Rb2PbUO6 (space group Fm-3m, #225); ML-r2SCAN+rVV10; mean electron mass 6 electron masses
K2HfF6 (space group C2/c); ML-DFT-r2SCAN; mean electron mass 9 electron masses
GdAlZn6Bi2O12 (space group P21, #4); ML-DFT-r2SCAN; mean electron mass 0.6 electron masses
K3Sc15Tl2Cu10Te30 (space group C2/m, #12); ML-r2SCAN+rVV10; mean electron mass 0.8 electron masses
C7H8ClNO3S (space group Cc); ML-r2SCAN+rVV10; mean electron mass 6 electron masses
BaY2CaO5 (space group Pnma, #62); ML-HSE06 with spin-orbit coupling where it matters, over all directions; mean electron mass 0.8 electron masses
AlGe2Se (space group R-3m, #166); ML-r2SCAN+rVV10; mean electron mass 0.3 electron masses
Li6Ag3Au3Se2S4 (space group Pmn21, #31); ML-r2SCAN+rVV10; mean electron mass 0.4 electron masses
Cs4Na2BiSb (space group P-6m2, #187); ML-r2SCAN+rVV10; mean electron mass 0.17 electron masses
Ba8CaPbSe10 (space group P4bm, #100); ML-r2SCAN+rVV10; mean electron mass 0.5 electron masses
PbYInBr6 (space group P-31c, #163); ML-r2SCAN+rVV10; mean electron mass 1.5 electron masses
KSrSb (space group P63/mmc, #194); ML-r2SCAN+rVV10; mean electron mass 0.3 electron masses
KTlSiTe3 (space group C2/m, #12); ML-r2SCAN+rVV10; mean electron mass 0.6 electron masses
C14H19NO4S (space group P21, #4); ML-r2SCAN+rVV10; mean electron mass 8 electron masses
Ba24Bi15O60(AsO4) (space group R3m, #160); ML-DFT-r2SCAN; mean electron mass 0.8 electron masses
CsSrVBr6 (space group P312, #149); ML-r2SCAN+U+rVV10; mean electron mass 15 electron masses
KSr2HO3 (space group Pnma, #62); ML-DFT-r2SCAN; mean electron mass 0.5 electron masses
copper(II) gallate (space group I41/amd, #141); ML-DFT-r2SCAN; mean electron mass 4 electron masses
InBiSeS2 (space group P1, #1); ML-r2SCAN+rVV10; mean electron mass 0.4 electron masses
NaLiReBr6 (space group P-31c); ML-r2SCAN+rVV10; mean electron mass 7 electron masses
Zn2VS3F2 (space group Pnma, #62); ML-DFT-r2SCAN; mean electron mass 7 electron masses
Si8BC6N (space group Pmn21, #31); ML-DFT-r2SCAN; mean electron mass 0.4 electron masses
lanthanum orthoarsenate (space group I41/amd, #141); ML-DFT-r2SCAN; mean electron mass 0.6 electron masses
Rb3AgSe2 (space group R-3c, #167); ML-r2SCAN+rVV10; mean electron mass 0.4 electron masses